Surrogate-model predictions

{"formula": "wurtzite GaN", "case": "C_N-Hf_Ga pair", "xc": "ML-HSE06", "binding energy at E_F = the conduction band's bottom [eV]": 0.5}
{"formula": "zinc-blende ZnTe", "case": "F_Te-Sc_Zn complex", "xc": "ML-predicted HSE06", "remark": "shallow levels aren't counted", "CBM-referenced depth of ε(+2/0) [eV]": 1.12}
{"formula": "α-quartz SiO2", "case": "nearest-neighbor pair of a N atom occupying an O site and Ag replacing a Si atom", "xc": "ML-estimated HSE06", "remark": "shallow levels aren't counted", "position of the 0/-1 level above the VBM [eV]": 2.48}
{"formula": "C", "sg": "Fd-3m", "case": "nearest-neighbor pair of a Fe_i interstitial and P on the C site", "xc": "estimated HSE06", "pair binding energy for a Fermi level at the valence band's top [eV]": -1.76}
{"formula": "rhombohedral YOF", "case": "Fe in interstitial configuration in the +3 charge state", "xc": "ML-HSE06", "migration barrier [eV]": 2.15}
{"formula": "monoclinic HfO2", "case": "Cd substituting for Hf paired with interstitial O", "xc": "surrogate HSE06", "fixed-charge binding energy for Cd_Hf(0) + O_i(+1) → Cd_Hf–O_i(+1) [eV]": 1.17}
{"formula": "4H-SiC", "case": "Cl on the C sublattice directly beside Ti on the Si sublattice", "xc": "surrogate HSE06", "remark": "shallow levels aren't counted", "transition level above valence band (+1/0) [eV]": 2.64}
{"formula": "h-BN", "sg": "P63/mmc", "case": "As in place of one B atom paired with substitutional Ca on the B sublattice", "xc": "ML-estimated HSE06", "neutral binding energy [eV]": 2.12}
{"formula": "α-Al2O3", "case": "Ga on the O site paired with Sr replacing an Al atom", "xc": "estimated HSE06", "remark": "shallow levels aren't counted", "+5/+4 thermodynamic level (from VBM) [eV]": 0.04}
{"formula": "Si2N2O", "sg": "Cmc21", "case": "F_O-I_N pair", "xc": "ML-HSE06", "remark": "shallow levels aren't counted", "transition level above valence band (+3/+1) [eV]": 2.27}
{"formula": "diamond cubic silicon", "sg": "Fd-3m", "case": "Sn substitutional paired with the vanadium interstitial", "xc": "ML-predicted HSE06", "remark": "shallow levels aren't counted", "(0/+) CTL above the VBM [eV]": 1.02}
{"formula": "Cu", "sg": "Fm-3m", "case": "As_Cu with a neighbouring V_Cu, fcc", "xc": "ML-r2SCAN", "migration barrier [eV]": 0.88}
{"formula": "2H-MoS2", "sg": "P63/mmc", "case": "complex of a carbon atom at an interstitial site and an extra, interstitial chlorine atom", "xc": "ML-HSE06", "binding energy of the pair in charge state +1 [eV]": 1.42}
{"formula": "rutile SnO2", "sg": "P42/mnm", "case": "Cu on Sn's site next to a vacancy of Sn", "xc": "estimated HSE06", "association energy for Cu_Sn(-2) + v_Sn(-1) → Cu_Sn–v_Sn(-3) [eV]": 1.1}
{"formula": "germanium", "case": "Br in place of one Ge atom next to a F_i interstitial", "xc": "ML-estimated HSE06", "remark": "shallow levels aren't counted", "energy of the +2/0 transition above the valence band top [eV]": 0.57}
{"formula": "cubic Y2O3", "sg": "Ia-3", "case": "Lu_Y-V_O complex", "xc": "ML-predicted HSE06", "charge-conserving binding energy for Lu_Y(-1) + v_O(-1) → Lu_Y–v_O(-2) [eV]": 0.08}
{"formula": "m-ZrO2", "case": "nearest-neighbor pair of a Nb_Zr substitution and Fe replacing a Zr atom", "xc": "surrogate HSE06", "complex binding energy for total charge +2 [eV]": -0.11}
{"formula": "3C-GaP", "case": "Sc_Ga substitution beside indium on the gallium site", "xc": "ML-predicted HSE06", "binding energy (positive if they attract) (between neutral defects) [eV]": 0.01}
{"formula": "rutile GeO2", "case": "Br_O bound to a nearest-neighbour O vacancy carrying total charge +3", "xc": "ML-predicted HSE06", "migration barrier [eV]": 2.71}
{"formula": "SiGe, ordered as zinc blende (the real alloy is random)", "case": "Pd occupying one Si site next to B on the Si sublattice", "xc": "surrogate HSE06", "binding energy (positive if they attract) (B_Si(-1) + Pd_Si(0) → B_Si–Pd_Si(-1)) [eV]": 0.09}
{"formula": "ZnSe", "sg": "F-43m", "case": "Zn-site Ti with an adjacent Zn vacancy [0], zinc-blende", "xc": "ML-predicted HSE06", "migration barrier [eV]": 1.55}
{"formula": "HfZrO4", "case": "mobile interstitial Ca carrying total charge +2, ordered ferroelectric", "xc": "ML-estimated HSE06", "rate-limiting migration barrier [eV]": 2.16}
{"formula": "2H-WSe2", "sg": "P63/mmc", "case": "Ag_W substitutional defect immediately neighbouring the V_Se defect", "xc": "ML-HSE06", "binding energy with pair and constituents neutral [eV]": 1.45}
{"formula": "zinc-blende GaAs", "case": "Ga_As-C_i pair", "xc": "estimated HSE06", "binding energy, neutral complex from neutral partners [eV]": 1.87}